AgBaLiSiO$_{4}$ (space group Cc), (010) facet
functional: ML-r²SCAN+rVV10
specific surface energy: 0.90 J m-2

GdY3Mg3Al18Pd3 (space group P4/mmm)
functional: ML-r2SCAN meta-GGA
predicted band gap E$_{g}$: 0.00 eV

TbCsS$_{2}$ (space group R$\bar{3}$m), neutral vacant terbium site (Va$_{\mathrm{Tb}}$), Tb-rich
functional: ML-r2SCAN meta-GGA
formation enthalpy: 9.87 eV

lithium gallate (space group R$\bar{3}$m), (02$\bar{2}$1) facet, from the bulk band edges
functional: ML-HSE06 hybrid DFT
VBM depth below vacuum: 7.39 eV

CoSr$_{2}$TeO$_{6}$ (space group P$\bar{3}$1m)
functional: ML-r²SCAN+U
ΔE$_{f}$: -2.21 eV/atom

CoLaSO$_{6}$ (space group Imm2)
functional: ML-r²SCAN+U
effective mass of holes: 6.1 m0

Y$_{2}$Cs$_{3}$Br$_{9}$ (space group R$\bar{3}$c), (11$\bar{2}$0) facet, from the bulk band edges
functional: ML-HSE06 hybrid DFT
VBM depth below vacuum: 6.86 eV

Nb$_{4}$TiZr (space group P2/m)
functional: ML-r2SCAN meta-GGA
plasma frequency ω$_{p}$: 4.71 eV

monolayer SnSe supported on Sc(0001)
functional: ML-r²SCAN+rVV10 with HSE06 band edges
remark: this method failed a lab check
n-type barrier height: 0.74 eV

monolayer BiOI supported on Cd(10$\bar{1}$0)
functional: ML-r²SCAN+rVV10 with HSE06 band edges
remark: this method failed a lab check
n-type barrier height: -0.42 eV

KSbAs$_{2}$O$_{8}$ (space group R$\bar{3}$)
functional: ML-r2SCAN meta-GGA
effective mass of holes: 5.3 m0

Cs4Ir4Au4Ge3SiAs4 (space group C2), (010) surface
functional: ML-RPBE
*CO adsorption energy ΔE from RPBE: -0.28 eV

Na4WO5 (space group I4), (312) surface
functional: ML-r2SCAN meta-GGA
VBM depth below vacuum: 4.36 eV

rubidium hypophosphite (space group Pnma)
functional: ML-r2SCAN meta-GGA
effective mass of holes: 6.8 m0

MgSiN$_{2}$(010) covered by Pt(111)
functional: ML-r²SCAN+rVV10 with HSE06 band edges
n-type barrier height: 3.38 eV

Cu$_{3}$In (space group R$\bar{3}$m), (01$\bar{1}$2) facet
functional: ML-r²SCAN+rVV10
work function φ: 4.45 eV

MgHg3Te4 (space group I-42m)
functional: ML-r²SCAN+rVV10
isotropic average of the lattice thermal conductivity tensor at room temperature without isotopic disorder (phonon Boltzmann equation, r2SCAN meta-GGA): 0.49 W m⁻¹ K⁻¹

2L-PdSeS
functional: ML-r²SCAN+rVV10
remark: this method failed a lab check
work of adhesion: 0.413 J m-2

amorphous SiO$_{2}$/HfO$_{2}$ with a mixed-oxide dipole layer (75% Sr, 25% Ti)
functional: ML-r2SCAN meta-GGA
remark: a learned potential made the glass; this method failed a lab check; the HfO2 is largely crystalline
threshold voltage shift: -0.921 V

amorphous SiO$_{2}$/HfO$_{2}$ with a mixed-oxide dipole layer (50% Rb, 50% Zr, 10.9×10¹⁴ cations/cm²)
functional: ML-r2SCAN meta-GGA
remark: a learned potential made the glass; this method failed a lab check; the HfO2 is largely crystalline
threshold voltage shift: -1.154 V

amorphous La41Sc36Co23 oxide
functional: ML-r²SCAN+rVV10
remark: a learned potential made the glass
density ρ: 5.41 g/cm3

Sr$_{3}$Ge$_{6}$P$_{3}$Ru$_{9}$Pt$_{2}$ (space group P4mm)
functional: ML-r2SCAN meta-GGA
B$_{0}$: 120 GPa

AgMnF4 (space group P2_1/c, No. 14)
functional: ML-r²SCAN+U
ΔE$_{f}$: -2.29 eV/atom

Pd$_{2}$ZrO$_{3}$ (space group P4/mmm)
functional: ML-r2SCAN meta-GGA
plasma frequency ω$_{p}$: 2.96 eV